Properties predicted by machine learning for possibly hypothetical materials (not simulated directly).

| Crystal | Symmetry | Case | Method | Remark | Result |
|---|---|---|---|---|---|
| (121)-oriented Sc10Au2Se2S5 surface | Pmm2 | - | ML-DFT-r2SCAN | - | work function Φ 3.25 eV |
| amorphous S33Sb25Te36Ge6 | - | - | ML-r2SCAN with HSE06's shift | a learned potential made the glass; this method failed a lab check | estimated E_Tauc 0.92 eV |
| CsDySe2 | P-1 | interstitial dysprosium (Dy_i), in the growth limit that most favours this defect | ML-r2SCAN+rVV10 with HSE06 band edges | further charges may be stable | energy of defect formation with the Fermi level at the gap centre 1.45 eV |
| Fm-3m Ag(100) on P-3m1 SnS2(0001) | - | - | ML-r2SCAN+rVV10 with HSE06 band edges | this method failed a lab check | n-type Schottky barrier height 0.31 eV |
| (11-1)-oriented MgCuF4 surface | P21/c | - | ML-DFT-r2SCAN | - | ionization potential (IP) 7.35 eV |
| calcium telluride (CaTe) | Fm-3m | interstitial tellurium (Te_i) | ML-DFT-HSE06 | further charges may be stable | (0/+) level relative to the valence band maximum 0.23 eV |
| CsCoO2 | P63/mmc | (11-20) surface, from the bulk band edges | ML-DFT-HSE06 | - | ionization potential (IP) 4.20 eV |
| a-As50Te12Se34S4 | - | - | ML-r2SCAN with HSE06's shift | a learned potential made the glass; this method failed a lab check | estimated E_Tauc 1.17 eV |